Surrogate-model predictions

| Crystal | Symmetry | System | Theory | Result |
|---|---|---|---|---|
| Ge | - | Te on a lattice site neighboring Te on a lattice site (TeGe–TeGe) | estimated HSE06 | E_b for (Te_Ge–Te_Ge)⁺² from Te_Ge⁺² + Te_Ge⁺² + 2 e⁻ (energy released on pairing) -0.13 eV |
| zinc-blende AsB | - | substitutional Mn on the B site neighboring substitutional Cd on the B site (MnB–CdB) | surrogate HSE06 | E_b for neutral defects (energy released on pairing) 0.2 eV |
| Si | - | vacancy neighboring Ge on a lattice site (VSi–GeSi) | surrogate HSE06 | E_b for (Ge_Si–V_Si)⁺¹ from Ge_Si⁰ + V_Si⁺¹ (energy released on pairing) 0.5 eV |
| zinc-blende InP | F-43m | Ga on In's site next to Hf on In's site | ML-HSE06 | E_b for E_F at midgap (energy released on pairing) -0.01 eV |
| 2H-WSe2 | P63/mmc | Ag on W's site next to a vacancy of Se | estimated HSE06 | E_b for (Ag_W–V_Se)⁰ from Ag_W⁰ + V_Se⁰ (energy released on pairing) 1.45 eV |
| beta-N4Si3 | - | substitutional Zr on the Si site neighboring substitutional Ga on the Si site (ZrSi–GaSi) | surrogate HSE06 | E_b for (Ga_Si–Zr_Si)⁻² from Ga_Si⁻¹ + Zr_Si⁻¹ (energy released on pairing) -0.6 eV |
| ferroelectric orthorhombic HfO2 | - | O self-interstitial neighboring the Hf vacancy (O_i–V_Hf) | ML-HSE06 | E_b for Fermi level at the host's own trapped hole's level (energy released on pairing) 2.52 eV |
| rutile GeO2 | P42/mnm | Ag on Ge's site next to Ti on Ge's site | estimated HSE06 | E_b for neutral defects (energy released on pairing) 0.24 eV |
| corundum (Al2O3) | - | C interstitial neighboring substitutional Ti on the Al site (C_i–Ti_Al) | ML-HSE06 | E_b for (Ti_Al–C_i)⁻¹ from Ti_Al⁰ + C_i⁻¹ (energy released on pairing) 1.68 eV |
| AlN | - | substitutional Te on the N site neighboring substitutional Be on the Al site (TeN–BeAl) | estimated HSE06 | E_b for E_F at the CBM (energy released on pairing) 1.46 eV |
| cubic Sc2O3 | Ia-3 | Li on Sc's site next to interstitial Fe | estimated HSE06 | E_b for (Li_Sc–Fe_i)⁺¹ from Li_Sc⁻² + Fe_i⁺³ (energy released on pairing) 2.89 eV |
| HfO4Zr | Pc, monoclinic | substitutional Si on the Hf site neighboring substitutional In on the Zr site (SiHf–InZr), an ordered alloy | estimated HSE06 | E_b for (In_Zr–Si_Hf)⁻³ from In_Zr⁻¹ + Si_Hf⁻² (energy released on pairing) -0.07 eV |